Neural-network predictions for known or invented materials (not first-principles results).

ML-r²SCAN run on Cs2Ac2Zr3O10 (I4/mmm, tetragonal) finished: estimated VBM–CBM gap = 3.73 eV
ML-r²SCAN run on Ba3Si6O9N4 (P3, trigonal), neutral vacancy on the barium sublattice, under barium-rich conditions finished: formation energy = 9.96 eV
ML-r²SCAN run on AcMn2Ge2 (I4/mmm, tetragonal), Ge/Mn site exchange, charge: 0 finished: energy required to interchange two atoms on nearby lattice sites = 2.57 eV
ML-r2SCAN+rVV10 run on MgHg2CdTe4 (I-42m), (110) surface finished: surface energy = 0.33 J/m²
ML-HSE06 with spin-orbit coupling where it matters, averaged at 300 K, over all directions run on Ca5Mg6Sn2P6N4 (P1, triclinic) finished: avg. mh* at the HSE06 level = 0.69 m_0
ML-r2SCAN+rVV10 run on BaZnSb (P63/mmc, hexagonal), neutral vacancy on the zinc sublattice, under zinc-rich conditions finished: formation energy = 0.42 eV
ML-r2SCAN+rVV10 with HSE06 band edges run on BiAl2Se4 (P4/nnc, tetragonal), chlorine on the selenium site (remark: further charges may be stable) finished: ε(0/1−) − Ev = 2.42 eV
ML-r2SCAN+rVV10 with HSE06 band edges run on MoTe2 (001) (P21/m) contact on SrTiO3 (100) (Pm-3m) (remark: this method failed a lab check) finished: electron Schottky barrier = 1.41 eV
ML-r2SCAN+rVV10 run on SrCaTl3 (Fm-3m, cubic) finished: E_form = -0.43 eV per atom
ML-HSE run on Cs4PbO4 (P21/c, monoclinic), (111) surface plane, from the bulk band edges finished: ionization potential = 3.88 eV
ML-RPBE run on LiThZn4 (P63mc, hexagonal), (10-10) surface plane finished: H adsorption energy (RPBE) = -0.41 eV
ML-r²SCAN run on Ti4ZnGaN2 (P-6m2, hexagonal), (21-30) surface plane finished: energy of hydrogen adsorption with the regularized-restored SCAN (r²SCAN) functional = -0.86 eV
ML-r2SCAN+rVV10 run on TlBiGe2Te6 (R3, rhombohedral) finished: incompressibility = 21.5 GPa
ML-r2SCAN with HSE06 band edges run on HfGa3 on 3C-SiC(110) (remark: this method failed a lab check) finished: electron Schottky barrier = 0.62 eV
ML-r2SCAN and PBEsol+U run on LaInS3 (Pnma, orthorhombic) finished: electronic part of the relative permittivity (εel) = 8.8
an ML model of a dielectric-dependent hybrid + SOC run on junction between β-Al1.5In0.5O3 and β-AlGaO3 (substrate: β-Al0.75Ga1.25O3(010)) (remark: this method failed a lab check) finished: band offset CBM(β-AlGaO3) − CBM(β-Al1.5In0.5O3) = 0.38 eV